Throughout this document, values are a machine-learned model's estimates of what the named functional would produce, not calculations or measurements. Some random noise has been added.

The value we adopt for the ML-HSE06 neutral complex binding energy of the nearest-neighbour pair of the Hf adatom and substitutional Pd on the Mo site in monolayer MoSe2 is about 3.42 eV.
The ML-r²SCAN result for the minimum segregation energy (interface minus semiconductor interior, at the most favourable site) of the Mn interstitial at an interface site in the a-ErLaO3/Si (100) stack (remark: an idealized interface; a learned potential made the glass) is -1.6 eV.
Question: For the Va_Ge–Mo_Ge center in diamond-cubic germanium (Fd-3m, No. 227), what is the Eb (positive = bound) for neutral defects in ML-HSE06? Answer: 1.32 eV.
For a system consisting of Ge on Al's site next to interstitial C in α-Al2O3 (R-3c), the ML-HSE06 binding energy for neutral pair from neutral constituents (positive if bound) is 4.59 eV.
The value we adopt for the ML-HSE06 binding energy for neutral pair from neutral constituents (isolated defects minus complex) of cobalt incorporated on the germanium sublattice adjacent to a tantalum interstitial defect in zinc-blende Si0.5Ge0.5 (alloy in an ordered configuration) is 2.6 eV.
Going by ML-r²SCAN, the interfacial work of separation for a layer of Cu (001) on a substrate of B-terminated TaB2 (0001) with S at 7.6 atoms per nm² sandwiched between them (remark: not checked against measurements) should be 0.1 J/m^2.
When a single Cr interstitial placed at the Hf2Ga3 (relaxed from COD 1522706)-on-Si (110) interface (remark: an idealized interface) is treated with ML-r²SCAN, the interface segregation energy (lowest-energy interface site minus semiconductor bulk site) is -3.21 eV.
The complex binding energy for neutral pair from neutral constituents (> 0 is attractive) that ML-HSE06 assigns to the tungsten-tantalum pair (W$_{i}$–Ta$_{Ge}$) in zinc-blende SiGe (an ordered alloy) is about 1.4 eV.
With the ML-r²SCAN+rVV10 functional, the relaxed work of adhesion for TiN (001) coated with La (111), with C at a dose of 9.5e14 cm^-2 at the boundary (remark: this method has passed no lab check, and failed one on pairs that react) works out to about 0.3 J/m^2.
In ML-HSE06, the complex binding energy (> 0 is attractive) for neutral defects associated with the Sn–Se complex (Sn_Si–Se_O) in alpha-quartz silicon dioxide (P3_221) is 1.0 eV.
Entry for the P-Mn pair (P$_{Al}$–Mn$_{i}$) in theta-aluminum oxide: ML-HSE06 association energy for neutral pair from neutral constituents (positive if bound) = 1.9 eV.
System: the Au_i defect sitting between the CoSi2 (fluorite type) film and the Ge (110) surface (remark: an idealized interface); functional: ML-r²SCAN; interface segregation energy (referenced to the dopant inside the semiconductor, negative if the best interface site attracts it): -1.8 eV.
The ML-r²SCAN+rVV10 result for the separation energy per unit area (after relaxation, impurity kept on the side that minimizes the energy) of MgB-terminated MgB2 (10-14) coated with Bi (0001), with C at 11.7 atoms per nm² at the boundary (remark: this method has passed no lab check, and failed one on pairs that react) is 0.6 J/m^2.
For the Ta-Si pair (Ta_Hf–Si_Hf) in monoclinic hafnium oxide, the Eb (positive = bound) for neutral defects at the ML-HSE06 level of theory is 0.4 eV.
ML-HSE06 puts the capture energy (drop in energy on adding one neutral interstitial to the neutral cluster) for a dopant-vacancy complex of composition P3V in diamond cubic Si with the Zr interstitial attached at 2.9 eV.
With the ML-HSE06 functional, the complex binding energy (positive means attraction) for neutral pair from neutral constituents for the N_{O}–Re_{Al} pair in theta-aluminum oxide works out to about 2.5 eV.
Within ML-HSE06, the interstitial detachment energy (cost of moving the added interstitial far from the cluster, all species neutral) for a single SnV defect in diamond-cubic Ge (Fd-3m) with the N interstitial attached comes to about 2.9 eV.
